Within ML-r²SCAN, the (100) facet of orthorhombic MgHf₂O₅ (Cmcm) is found to have a filled surface states above valence top of 0.47 eV.
Within ML-r²SCAN+rVV10, orthorhombic Ga(SH)S (Pca2₁) is found to have a volume of 19 Å³/atom.
Within ML-r²SCAN and r²SCAN+rVV10, KSmCdSe3 (Cmcm) is found to have a birefringence of 0.32.
Ca2Te2O7 (Cm) was studied in ML-r²SCAN, where its electron polaron mass equals 3.7 m_e.
Within ML-r²SCAN, Co3AuN (Pm-3m) is found to have a log moment slope with log volume of 0.6.
tetragonal La₂Ir₄Ge₃As (P4̄m2) was studied in ML-r²SCAN, where its daylight through a 10 nm film equals 32 %.
Within ML-r²SCAN, tetragonal V₂PdZn₉ (P4/mmm) is found to have an elastic constant (C44) of 85 GPa.
Within ML-r²SCAN, tetragonal ordered YAg₂In₀.₅Ga₁.₅ (P4̄m2) is found to have a Poisson ratio of 0.36.
Within ML-r²SCAN+U, tetragonal MnGaAsO₆ (P4₂nm) (evaluated at temperature T = 300 K) is found to have a frequency below which heat is carried (90%) of 231 cm-1.
(H3O)Fe(PF6)2F (Pnma) was studied in ML-r²SCAN+U+rVV10 shifted to the HSE06 gap, where its birefringence at long wavelengths equals 0.013.
AlHf4N2S (P-6m2) was studied in ML-r²SCAN, where its mean interband ε2 from 800 to 2500 nm equals 32.
monoclinic ordered AgGaTe₁.₅S₀.₅ (C2) (evaluated at temperature T = 300 K) was studied in ML-r²SCAN+rVV10, where its median lifetime (heat carriers) equals 10 ps.